At the ML-r2SCAN+U+rVV10 level, Zr$_{3}$PoCl$_{7}$ [P3m1] shows a valence-band hole effective mass of 6.1 m_e.
At the ML-r²SCAN level, C$_{6}$H$_{8}$BrN$_{3}$O$_{2}$ [Pccm] shows a valence-band hole effective mass of 5.2 m_e.